Rough figures, taken from calculations and perturbed at random

monoclinic HfO2 [P21/c], N on O's site next to Ta on Hf's site by approximate HSE06 → E<sub>bind</sub> for neutral defects (> 0 is attractive) 3.5 eV